Surrogate-model predictions for real and hypothetical materials.

Task: estimate the ML-r²SCAN shifted to the HSE06 gap result for CaBa2SeO6 [Fm-3m].
Answer: coefficient of direct absorption for 589 nm light 0.0 per μm

Task: estimate the ML-r²SCAN+rVV10 shifted to the HSE06 gap result for C12H19Cl3N2O [P1].
Answer: coefficient of direct absorption for 589 nm light 0.0 per μm

Task: estimate the ML-r²SCAN shifted to the HSE06 gap result for Pt2Zn4Be13S19 [Pc].
Answer: coefficient of direct absorption for 589 nm light 0.5 per μm

Q: What does ML-r²SCAN shifted to the HSE06 gap + spin-orbit coupling give for P2C2S2O7F8 [C2/c]?
A: The coefficient of direct absorption for 589 nm light is 0.0 per μm.